Surrogate-model predictions

Fe₃Al₂Si₄ (010)/K₂Te (110) was studied in surrogate r2SCAN+rVV10 (remark: this method failed a lab check: work of separation), where its work of separation W_sep equals 0.64 J m-2.
PtSn₂ (110)/Pb (111) was studied in surrogate r2SCAN+rVV10, where its work of separation W_sep equals 1.12 J m-2.